Estimated by a model fitted to DFT

When P63/mmc Mo2GaC(0001) on I-42d CuBSe2(103) is calculated with surrogate r2SCAN+rVV10 (remark: this method failed a lab check: work of separation), the interface separation energy is 2.8 J/m2.
We ran surrogate r2SCAN+rVV10 on L12 NbIr3 (110) on a perovskite KMgH3 (100) substrate (remark: this method failed a lab check: work of separation) and found that its interface separation energy is 1.1 J/m2.
When orthorhombic GeSe (100) on a layered antiperovskite Na4OI2 (001) substrate is calculated with surrogate r2SCAN+rVV10, the interface separation energy is 0.3 J/m2.
We ran surrogate r2SCAN+rVV10 on cubic V3Ge (100) on a rock-salt NiO (100) substrate (remark: this method failed a lab check: work of separation) and found that its interface separation energy is 1.7 J/m2.
We ran surrogate r2SCAN+rVV10 on hexagonal Pt2B (0001) on a hexagonal LaGa2 (0001) substrate and found that its interface separation energy is 3.4 J/m2.
When cubic Ge (110) on a rhombohedral ZnSnF6 (01-12) substrate is calculated with surrogate r2SCAN+rVV10, the interface separation energy is 0.6 J/m2.
When hexagonal Ti (0001) on a tetragonal Ba4As2O (101) substrate is calculated with surrogate r2SCAN+rVV10 (remark: this method failed a lab check: work of separation), the interface separation energy is 1.5 J/m2.
When Fdd2 Y3Ge5(010) on Fm-3m HoAs(100) is calculated with surrogate r2SCAN+rVV10, the interface separation energy is 1.2 J/m2.
We ran surrogate r2SCAN+rVV10 on bcc Ta (111) on a hexagonal TiB2 (10-12) substrate and found that its interface separation energy is 5.3 J/m2.
We ran surrogate r2SCAN+rVV10 on Fm-3m VH2(111) on R-3m Bi2Te3(0001) (remark: this method failed a lab check: work of separation) and found that its interface separation energy is 0.4 J/m2.
When CsCl-type HoHg (100) on a tetragonal WO3 (001) substrate is calculated with surrogate r2SCAN+rVV10 (remark: this method failed a lab check: work of separation), the interface separation energy is 3.9 J/m2.
We ran surrogate r2SCAN+rVV10 on P63/mmc LaSeF(0001) on R-3m RbLuO2(10-14) and found that its interface separation energy is 1.2 J/m2.
When the Y (0001)–Ti-terminated aluminium diboride-type TiB2 (0001) interface is calculated with surrogate r2SCAN+rVV10 (remark: this method has passed no lab check, and failed one on pairs that react), the work of interfacial separation per unit area is 3.2 J/m2.
We ran surrogate r2SCAN+rVV10 on hexagonal TaSi2 (0001) on a rosiaite-type PbSb2O6 (11-20) substrate (remark: this method failed a lab check: work of separation) and found that its interface separation energy is 2.7 J/m2.
When cubic TaN (100) on a cubic CdSe (110) substrate is calculated with surrogate r2SCAN+rVV10 (remark: this method failed a lab check: work of separation), the interface separation energy is 1 J/m2.
We ran surrogate r2SCAN+rVV10 on Pm-3m BaMoO3(100) on Pm-3m Pd3Sn(111) and found that its interface separation energy is 1.6 J/m2.
When bcc Li (110) on a monoclinic MoO2 (010) substrate is calculated with surrogate r2SCAN+rVV10, the interface separation energy is 2.5 J/m2.
We ran surrogate r2SCAN+rVV10 on tetragonal TiAl3 (001) on a SiC (100) [F-43m] substrate (remark: this method failed a lab check: work of separation) and found that its interface separation energy is 4.9 J/m2.
When β-Ta2N (10-10) on a rhombohedral LaCuO3 (11-20) substrate is calculated with surrogate r2SCAN+rVV10, the interface separation energy is 5 J/m2.
When MAX-phase Zr2InN (10-10) on a monoclinic HfSe3 (001) substrate is calculated with surrogate r2SCAN+rVV10 (remark: this method failed a lab check: work of separation), the interface separation energy is 1.4 J/m2.
When rhombohedral IrF3 (10-11) on a cubic YN (100) substrate is calculated with surrogate r2SCAN+rVV10, the interface separation energy is 2.4 J/m2.
We ran surrogate r2SCAN+rVV10 on P63/mcm Hf5Si3(10-10) on Pm-3m MgPd(110) and found that its interface separation energy is 3.2 J/m2.
When hexagonal CdS (0001)A on a hexagonal MoS2 (0001) substrate is calculated with surrogate r2SCAN+rVV10, the interface separation energy is 0.3 J/m2.
When hexagonal WC (10-10) on a pyrite-type PdAs2 (110) substrate is calculated with surrogate r2SCAN+rVV10, the interface separation energy is 2.3 J/m2.
When CdSb-type ZnAs (010) on a cubic SrO (100) substrate is calculated with surrogate r2SCAN+rVV10, the interface separation energy is 0.7 J/m2.
When Na(110) on PbO(001) (litharge structure) is calculated with surrogate r2SCAN+rVV10 (remark: this method failed a lab check: a work of adhesion's change between two substrates), the work of interfacial separation per unit area is 0.3 J/m2.
We ran surrogate r2SCAN+rVV10 on Fd-3m MgRh2O4(110) on P21/c SrBiO3(10-1) and found that its interface separation energy is 2.6 J/m2.
When Fm-3m NaCl(100) on Cmcm AgCuS(010) is calculated with surrogate r2SCAN+rVV10, the interface separation energy is 0.2 J/m2.
We ran surrogate r2SCAN+rVV10 on cubic ScB12 (110) on an orthorhombic Ni2Ge (001) substrate and found that its interface separation energy is 4.4 J/m2.
When rock-salt TbAs (100) on a layered LiNbO2 (0001) substrate is calculated with surrogate r2SCAN+rVV10 (remark: this method failed a lab check: work of separation), the interface separation energy is 0.7 J/m2.
We ran surrogate r2SCAN+rVV10 on B2 TiRe (110) on a L12 NbRh3 (100) substrate and found that its interface separation energy is 5.3 J/m2.
We ran surrogate r2SCAN+rVV10 on the Ru (0001)–rutile-type IrO2 (101) interface (remark: this method has passed no lab check, and failed one on pairs that react) and found that its work of interfacial separation per unit area is 3.5 J/m2.